In place of calculations or measurements, all entries below give a machine-learned model's estimate of what the named method would yield. Some random noise has been added.

Within the ML-r²SCAN+rVV10 approximation, the work of separation (relaxed separated slabs minus the joined interface, per unit area, with the impurity on its preferred side) for the interface between Pt (001) and ZnO (10-10) containing fluorine at a coverage of 1/3 ML (remark: this method failed a lab check: a work of adhesion's change between two substrates) takes the value 0.87 J m-2.
Entry for AgMg (110)/W$_2$B (101) with sulfur at 0.62 monolayer coverage between film and substrate (remark: this method has passed no lab check, and failed one on pairs that react): ML-r²SCAN+rVV10 work of separation after relaxation = about 1.44 J m-2.
At the ML-r2SCAN level, the relaxed work of separation (impurity left on the energetically preferred surface) for Sn (100) deposited over 7.1 atoms of hydrogen per square nanometre on HfN (001) (remark: not checked against measurements) is 0.88 J m-2.
The short answer is that the ML-r2SCAN work of separation (relaxed, with the impurity staying on whichever surface gives the lower energy) for Ir (111) on corundum-type Al$_2$O$_3$ (01-12) with a sheet density of 3.1e14 oxygen atoms per cm² trapped beneath the film (remark: not checked against measurements) is 0.61 J m-2.
For Co (0001) on Li$_3$PO$_4$ (110) with carbon impurities at 5.2e14 cm⁻² trapped beneath the film (remark: not checked against measurements), the ML-r2SCAN relaxed work of separation (impurity left on the energetically preferred surface) is 0.16 J m-2.
Using ML-r2SCAN, we find that the work of separation (relaxed, with the impurity staying on whichever surface gives the lower energy) for Ag (111) bonded to CaMoO$_4$ (112) with 1/4 ML of oxygen in between (remark: not checked against measurements) is about 0.9 J m-2.
The ML-r²SCAN+rVV10 number for the work of separation after relaxation of the Pt (001)-on-WO$_3$ (001) interface carrying a sheet density of 9.2e14 sulfur atoms per cm² (remark: this method failed a lab check: a work of adhesion's change between two substrates) is 0.4 J m-2.
For Sn (100) deposited over 6.2e14 fluorine atoms per square centimetre on ReB$_2$ (11-20) (remark: not checked against measurements), the relaxed work of separation at the ML-r2SCAN level of theory is 1.0 J m-2.
The table lists the ML-r²SCAN+rVV10 relaxed separation energy per unit area for Rh (111) deposited over chlorine at 0.58 monolayer coverage on α-cristobalite-type SiO$_2$ (101) (remark: this method failed a lab check: a work of adhesion's change between two substrates) as about 0.23 J m-2.
If you need the impurity-modified work of separation for CoSi$_2$ (110) coated with NiAl (110), with chlorine at 0.45 monolayer coverage at the boundary (remark: not checked against measurements), ML-r2SCAN gives 0.14 J m-2.
If ML-r2SCAN is used for an interface holding fluorine at 2.8 atoms per nm² between Pt (111) and SnO$_2$ (101) (remark: not checked against measurements), the resulting relaxed work of separation (impurity left on the energetically preferred surface) is about 1.18 J m-2.
